A machine-learned model estimated all of the following values to approximate the stated functional; they are not calculations or measurements. Some random noise has been added.

We consider the defect in Si (Fd-3m) made by adding Sc at an interstitial site to the vacancy-dopant cluster N3V, for which the surrogate HSE06 interstitial detachment energy (cost of moving the added interstitial far from the cluster, all species neutral) is 3.5 eV.
When Se on the Ge sublattice as a nearest neighbour of the S-on-Si substitution in SiGe, ordered as zinc blende (the real alloy is random) is treated with surrogate HSE06, the complex binding energy (sum of the two neutral formation energies minus that of the neutral pair) is about 2.0 eV.
[surrogate HSE06] The pairing energy (isolated neutral defects minus neutral pair, positive if bound) for the 1NN complex of the Ni_Si substitutional defect with Ca substituting for Si in SiGe is 0.8 eV.
Going by surrogate HSE06, the binding energy (drop in energy from two distant neutral defects to one neutral pair) for the N_i defect and Sr at a site normally held by Si on neighbouring sites in Si (Fd-3m) should be 2.6 eV.
Our surrogate HSE06 estimate of the binding energy (drop in energy from two distant neutral defects to one neutral pair) for a pair of adjacent defects in SiGe, ordered as zinc blende (the real alloy is random) comprising a single Ca atom replacing Ge and Mg occupying one Ge site is about 1.2 eV.
In this work, the binding energy (cost of moving the two defects far apart, all species neutral) for a defect pair in germanium with a substitutional Hf atom next to substitutional Ru at the surrogate HSE06 level is 1.0 eV.
Using surrogate HSE06, we find that the neutral-pair binding energy for the W_Si substitutional defect paired with an interstitial Zr atom at nearest-neighbour distance in silicon is about 2.0 eV.
For the total binding energy (energy released on assembling the neutral cluster from isolated neutral defects) of a complex of one vacancy and four Bi on adjoining lattice sites in Ge, surrogate HSE06 yields 5.79 eV.
For the defect-pair binding energy (all species neutral, positive for attraction) for a defect pair in silicon with the Co interstitial next to P occupying one Si site, the surrogate HSE06 value is 0.6 eV.
For the total binding energy of a complex of one vacancy and one Ga and one Sb on adjoining lattice sites in silicon (remark: all defects neutral), surrogate HSE06 yields 3.4 eV.
At the surrogate HSE06 level, the association energy (energy released on pairing, with all species neutral) for one F atom in place of a host Si atom and Se occupying one Si site side by side in SiGe (F-43m) is 1.5 eV.
For reference, the surrogate HSE06 attachment energy (one extra neutral interstitial joining a neutral cluster, positive if bound) for silicon containing one B atom in an interstitial position attached to the vacancy-dopant cluster In2V is 4.7 eV.
Result for the complex formed when an extra Cl atom between lattice sites joins a cluster of four Se substituted next to a vacancy in silicon (remark: all defects neutral), surrogate HSE06 level, incremental interstitial binding energy: 1.5 eV.
This section concerns the nearest-neighbour configuration of a single Zr atom replacing Si and a substitutional Na atom in Si (Fd-3m), whose association energy (energy released on pairing, with all species neutral) in surrogate HSE06 is 2.4 eV.
This section concerns Nb at an interstitial site held at the vacancy-centred SV cluster in Ge (Fd-3m), whose trapping energy (energy released when the neutral cluster binds one more neutral interstitial) in surrogate HSE06 is 2.51 eV.
For the interstitial binding energy (relative to the existing neutral cluster and a distant neutral interstitial, positive if bound) for a cluster of two Ga substituted next to a vacancy in silicon after capturing the N_i defect, the surrogate HSE06 value is 4.1 eV.
As for an extra Li atom between lattice sites in the first coordination shell of the W interstitial in silicon, the neutral complex binding energy with surrogate HSE06 comes out at 0.8 eV.
